Estimated by a model fitted to DFT

bixbyite In2O3, S on O's site next to interstitial O by ML-estimated HSE06 => binding energy in the neutral charge state 0.95 eV
α-Al2O3, nearest-neighbour pair of Cu at an interstitial site and the Ti-on-Al substitution by ML-HSE06 => stabilization energy of the pair in Ti_Al(+1) + Cu_i(+1) → Ti_Al–Cu_i(+2) -0.1 eV
alpha-quartz GeO2, Hf at a Ge site paired with a Fe_i interstitial by ML-predicted HSE06 => binding energy associated with Hf_Ge(0) + Fe_i(+2) → Hf_Ge–Fe_i(+2) 0.34 eV
zinc-blende GaP, Mo on Ga's site next to interstitial O by ML-HSE06 => binding energy, neutral complex from neutral partners 0.28 eV
tetragonal SrTiO3, empty Ti lattice site and the Be-on-Sr substitution side by side by ML-HSE06 => complex binding energy for total charge 0 0.33 eV
m-HfO2, S-on-O substitution next to the Be_i defect by surrogate HSE06 => energy released by the reaction S_O(+4) + Be_i(+2) → S_O–Be_i(+6) -1.35 eV
diamond-cubic Ge, substitutional Zn on the Ge sublattice paired with Zn at a Ge site by ML-estimated HSE06 => energy gain upon Zn_Ge(-2) + Zn_Ge(-2) + 3 h⁺ → Zn_Ge–Zn_Ge(-1) -0.11 eV
wurtzite ZnO (P63mc), La on Zn's site next to interstitial vanadium (V, which isn't a vacancy) by estimated HSE06 => association energy (> 0 is attractive) for La_Zn• + vanadium_i• + 2 e⁻ ⇌ (La_Zn-vanadium_i)× -0.26 eV
crystalline InGaZnO4, with Ga and Zn ordered in rows, Hf on In's site next to Nb on Zn's site by ML-estimated HSE06 => binding energy for E_F pinned at the valence band's top -0.57 eV
zinc-blende BAs, Mg replacing a B atom beside an As atom occupying a B site by ML-predicted HSE06 => binding energy of the neutral pair 1.72 eV
hexagonal GaN, Zr atom occupying a Ga site beside Mn in place of one Ga atom by ML-estimated HSE06 => equilibrium binding energy at mid-gap 0.61 eV
HfSiO4 (I41/amd), Nb_Hf-Ni_i complex by estimated HSE06 => binding energy for Nb_Hf(+1) + Ni_i(+2) → Nb_Hf–Ni_i(+3) -0.72 eV